Ge<sub>9</sub>Si<sub>6</sub>Sn(2 1 1) slab (F-43m) by ML-r2SCAN -> surface formation energy 1.28 J/m^2
Fr<sub>4</sub>P<sub>4</sub>S<sub>3</sub>Se<sub>9</sub> (P-1) by ML-HSE06+SOC -> electron effective mass 1.80 m₀